Machine-learning estimates, not calculations

With ML-hybrid DFT (HSE06), we obtain for P on O's site next to Ta on Hf's site in HfO2 (Pca21) a binding energy (positive if they attract) (Fermi level at the host's own trapped hole's level) of -0.92 eV.
With estimated DFT (r2SCAN), we obtain for I migration by the vacancy mechanism in SiC (F-43m) (3C, on C's site, paired with a vacancy of C, charge -1) a migration barrier of 4.71 eV.